Estimates, from a fitted model

# ML-estimated band gap energy [eV]; ML-estimated thermal conductivity [W/(m K)]; ML-estimated heat of formation [eV/atom]; ML-estimated modulus of compression [GPa]
ClDy21Rb6Se34 = 1.85 1.25 -2.0 41.6
Y0.5Bi0.5MoO4 = 2.34 1.80 -2.3 85
Y2TiO4(CO3) [P-1] = 3.75 2.24 -3.2 122
Ti6Ag2O13 = 2.74 2.16 -2.8 145
Eu0.7Sr0.3LiPSe4 = 1.98 0.91 -1.1 29.3
Ga2InP3 = 2.13 16.4 -0.47 81
KTe2Yb = 1.63 1.39 -1.5 33.1
Mg2N3V = 2.48 9.6 -1.1 117
Zn0.5Cd2.5P2 = 0.80 2.20 -0.23 65
Ge6H2O13 = 4.93 5.8 -1.8 91
Cs4Ge2Se6Zn = 2.44 0.54 -1.1 17.5
AlCdO2 [R-3m, rhombohedral] = 2.68 16.0 -2.4 153
Sn2SbS2Br3 = 1.92 0.68 -0.59 21.5
PrBr0.9Cl2.1 = 5.63 0.84 -2.6 36.2
Ca6Ni3O20TeW3 = 2.87 1.88 -2.5 142
Ag3RbSSe3Sn = 1.35 0.260 -0.51 28.0
In0.85B0.15As0.29Sb0.71 = 0.27 2.45 -0.07 58
Ge3Mg2O8 = 5.28 6.1 -2.4 161
FeI2O6 = 2.31 2.30 -0.69 41.5
ScCuSO = 2.53 2.73 -2.2 107
In0.97Ga0.03As [F-43m, cubic] = 0.44 12.8 -0.29 59
Sr2V2(BaS5)3 = 1.71 0.79 -1.4 35.1
AgBaGd2O5 = 2.59 1.71 -2.9 124
Dy2GeO4Se = 2.94 2.13 -2.9 119
Cu0.05Ag1.95TeSe3 = 1.13 0.372 -0.09 28.2
Mg3As1.8N0.2 [P-3m1, trigonal] = 1.58 2.68 -0.76 58
Mn0.5Sn0.5O2 = 2.10 14.8 -1.9 214
Li0.05Na0.95Si2N3 [Cmc21, orthorhombic] = 5.55 12.8 -1.2 183
CeZnGeS4 = 2.29 1.31 -1.3 51
Ag5Be2S6Tb = 1.97 0.480 -0.78 68
Li2.95Na0.05N = 2.24 5.5 -0.42 46.6
Cs2Sn3(SbO5)2 = 3.30 1.62 -1.8 78